These calculated values have been blurred a little, so none is exact.

When a C_{Si}-Al_{Si} pair in beta-silicon nitride is treated with approximate DFT-HSE06, the binding energy (positive if they attract) (Al_Si(-1) + C_Si(-2) → Al_Si–C_Si(-3)) is -0.8 eV.
Based on approximate DFT-r2SCAN, the binding energy (positive if they attract) (Cl_O(+1) + Ga_Al(0) → Cl_O–Ga_Al(+1)) for Cl on O's site next to Ga on Al's site in alpha-Al2O3 (R-3c) is estimated at about 0.29 eV.
With approximate DFT-HSE06, the binding energy (positive if they attract) (In_Ga(0) + Be_i(+2) → In_Ga–Be_i(+2)) for a Beᵢ-In_{Ga} pair in alpha-gallium(III) nitride is about 0.0 eV.
Turning to a La_{Hf}-Al_{Zr} pair in HZO (Pc, long-range-ordered alloy), the approximate DFT-HSE06 binding energy (positive if they attract) (Al_Zr(-1) + La_Hf(-1) → Al_Zr–La_Hf(-2)) amounts to about -0.13 eV.
Approximate DFT-HSE06 puts the binding energy (positive if they attract) (Fe_Ga(0) + v_N(+2) → Fe_Ga–v_N(+2)) for a V_{N}-Fe_{Ga} pair in wurtzite gallium(III) nitride at -0.10 eV.
The predicted binding energy (positive if they attract) (As_Ga(0) + H_i(-1) → As_Ga–H_i(-1)) for a Hᵢ-As_{Ga} pair in zinc-blende gallium(III) arsenide, using approximate DFT-HSE06, is about 0.73 eV.
For a B_{Si}-B_{Si} pair in sinoite (disilicon dinitride oxide), the binding energy (positive if they attract) (B_Si(-1) + B_Si(-1) → B_Si–B_Si(-2)) at the approximate PBE0 level of theory is -1.0 eV.
